ML ZrS2 in contact with V (110)
functional: ML-r2SCAN+rVV10 with HSE06 band edges
remark: this method failed a lab check
ΦBn: 0.66 eV

ML ZrSe2 in contact with TaSe2
functional: ML-r2SCAN+rVV10 with HSE06 band edges
remark: this method failed a lab check
ΦBn: 0.64 eV

monolayer WSi2N4 on TiC(100)
functional: ML-r2SCAN+rVV10 with HSE06 band edges
remark: this method failed a lab check
ΦBn: 1.39 eV

ML MoSSe (Se side down) in contact with Ir (111)
functional: ML-r2SCAN+rVV10 with HSE06 band edges
remark: this method failed a lab check
ΦBn: 1.02 eV

ML ZrS2 in contact with Sb (01-12)
functional: ML-r2SCAN+rVV10 with HSE06 band edges
remark: this method failed a lab check
ΦBn: 0.27 eV

ML ZrSe3 in contact with WSi2 (110)
functional: ML-r2SCAN+rVV10 with HSE06 band edges
remark: this method failed a lab check
ΦBn: 0.28 eV

ML PbI2 in contact with Ni (100)
functional: ML-r2SCAN+rVV10 with HSE06 band edges
remark: this method failed a lab check
ΦBn: 1.00 eV

monolayer α-In2Se3 (tetrahedral In down) on TaSe2
functional: ML-r2SCAN+rVV10 with HSE06 band edges
remark: this method failed a lab check
ΦBn: 1.29 eV

ML HfSe2 in contact with Cr (100)
functional: ML-r2SCAN+rVV10 with HSE06 band edges
remark: this method failed a lab check
ΦBn: 0.33 eV

ML SnS2 in contact with Ta (111)
functional: ML-r2SCAN+rVV10 with HSE06 band edges
remark: this method failed a lab check
ΦBn: 0.77 eV

ML SnSe2 in contact with CoSi2 (110)
functional: ML-r2SCAN+rVV10 with HSE06 band edges
remark: this method failed a lab check
ΦBn: 0.29 eV

ML TiS3 in contact with Y (0001)
functional: ML-r2SCAN+rVV10 with HSE06 band edges
remark: this method failed a lab check
ΦBn: -0.04 eV

monolayer α-In2Se3 (octahedral In down) on Co(10-10)
functional: ML-r2SCAN+rVV10 with HSE06 band edges
remark: this method failed a lab check
ΦBn: -0.16 eV

ML Bi2Te3 in contact with NbSe2
functional: ML-r2SCAN+rVV10 with HSE06 band edges
remark: this method failed a lab check
ΦBn: 0.37 eV

ML SnS in contact with Cr (110)
functional: ML-r2SCAN+rVV10 with HSE06 band edges
remark: this method failed a lab check
ΦBn: 0.96 eV

ML PtTe2 in contact with IrO2 (110)
functional: ML-r2SCAN+rVV10 with HSE06 band edges
remark: this method failed a lab check
ΦBn: 0.81 eV

ML h-BN in contact with VS2
functional: ML-r2SCAN+rVV10 with HSE06 band edges
remark: this method failed a lab check
ΦBn: 3.99 eV

ML BiOI in contact with Au (111)
functional: ML-r2SCAN+rVV10 with HSE06 band edges
remark: this method failed a lab check
ΦBn: -0.23 eV

ML InSe in contact with Ni (100)
functional: ML-r2SCAN+rVV10 with HSE06 band edges
remark: this method failed a lab check
ΦBn: 0.58 eV

ML BiOCl in contact with Fe (110)
functional: ML-r2SCAN+rVV10 with HSE06 band edges
remark: this method failed a lab check
ΦBn: -0.40 eV

ML ZrSe3 in contact with NbS2
functional: ML-r2SCAN+rVV10 with HSE06 band edges
remark: this method failed a lab check
ΦBn: 1.13 eV

ML PtTe2 in contact with In (101)
functional: ML-r2SCAN+rVV10 with HSE06 band edges
remark: this method failed a lab check
ΦBn: 0.60 eV

ML ZrNCl in contact with ZrTe2
functional: ML-r2SCAN+rVV10 with HSE06 band edges
remark: this method failed a lab check
ΦBn: 0.40 eV

monolayer PdS2 on Td-MoTe2
functional: ML-r2SCAN+rVV10 with HSE06 band edges
remark: this method failed a lab check
ΦBn: 0.85 eV